Formula  Symmetry  Case  Theory  Remark  Result
Ba2B2O5  P-1, No. 2  -  ML-HSE06 hybrid DFT  -  high-frequency dielectric constant 2.73
SrTaO2N  Pmn21, No. 31  at 300 K  ML-r2SCAN+U  -  lattice thermal conductivity κl in the absence of isotopic disorder 4.7 W/(m K)
Li2AlInSe2S2  P-43m, No. 215  -  ML-GW (G₀W₀@r2SCAN)  -  predicted energy band gap 3.98 eV
Pm-3m TmTl(100) on P212121 BaSiO3(001)  -  -  ML-r2SCAN+rVV10 with HSE06 band edges  this method failed a lab check; 4f levels left out  Schottky barrier height for electrons 0.52 eV
SiO2/HfO2 (amorphous, oxide dipole layer with Sc/Li = 75/25)  -  -  ML-r2SCAN meta-GGA  a learned potential made the glass; this method failed a lab check; the HfO2 is largely crystalline  threshold voltage shift ΔVth -0.406 V
LiBiTe2  Fdd2, No. 43  -  ML-r2SCAN+rVV10  -  total (electronic + ionic) dielectric constant 96
monolayer PdSe2 on TiS2  -  -  ML-r2SCAN+rVV10 with HSE06 band edges  this method failed a lab check  Schottky barrier height for electrons 1.77 eV
Imma SiB3(100) on Fd-3m La2Zr2O7(110)  -  -  ML-r2SCAN+rVV10 with HSE06 band edges  -  valence band offset (SiB3 relative to La2Zr2O7) 2.52 eV
HgTe  P3121, No. 152  point defect F_Te  an ML model of the study of a defect (r2SCAN+rVV10, against HSE06's band edges)  further charges may be stable  E_f(defect) at EF = (EV + EC)/2 for the most favorable chemical potentials 0.97 eV
Y3Fe (230) surface  Pnma, No. 62  -  ML-r2SCAN meta-GGA  -  workfunction 3.03 eV
Zr2TiN4  R-3m, No. 166  -  ML-HSE06 hybrid DFT  -  high-frequency dielectric constant 10.3
In3PS3  R32, No. 155  -  ML-r2SCAN+rVV10  -  r2SCAN-BTE orientationally averaged lattice thermal conductivity at 300 K in the isotopically pure limit 2.53 W/(m K)
non-crystalline Si0.71Y0.29O0.93N0.62  -  -  ML-r2SCAN meta-GGA  a learned potential made the glass  formation energy E_f -2.37 eV atom⁻¹
Rb2CO3  C2/c, No. 15  point defect Rb_i  ML-DD-RSH-CAM  further charges may be stable  (+/0) donor level above the valence band 7.47 eV
amorphous Sb8Ge7Te66Se19  -  -  ML-r2SCAN with HSE06's shift  a learned potential made the glass; this method failed a lab check  predicted Eg (Tauc) 0.64 eV
HgCdAl4Te8  C2, No. 5  -  ML-r2SCAN+rVV10  -  predicted energy band gap 1.58 eV
cubic Rb3AuO(110)/rhombohedral RbTmO2(10-11) interface, fit 2  -  -  ML-r2SCAN+rVV10 with HSE06 band edges  4f levels left out  valence band offset (Rb3AuO relative to RbTmO2) 2.03 eV
tetragonal NbP(001)/orthorhombic YF3(010)  -  -  ML-r2SCAN+rVV10 with HSE06 band edges  this method failed a lab check  Schottky barrier height for electrons 3.08 eV
ZrSi2O6 (001) surface  P-1, No. 2  -  ML-r2SCAN meta-GGA  -  ionisation energy 8.21 eV
Cu3Au(111) deposited on corundum-type Al2O3(0001)  -  -  ML-r2SCAN+rVV10  this method failed a lab check  ideal work of separation (W_sep) 1.14 J/m2
Fe2Sn3GePt3S7  P-1, No. 2  point defect Cr_Pt  ML-DD-RSH-CAM  further charges may be stable  (0/-) acceptor level above the valence band 0.50 eV
amorphous Cu51Bi41Sc8 oxide  -  -  ML-r2SCAN+rVV10  a learned potential made the glass  ΔEf -1.38 eV atom⁻¹
CaNi2Hf2O7  Imm2, No. 44  -  ML-r2SCAN meta-GGA  -  electron effective mass m* 2.8 m_0
cubic K(110)/trigonal AlPO4(0001)  -  -  ML-r2SCAN+rVV10  this method failed a lab check  separation work 1.71 J/m2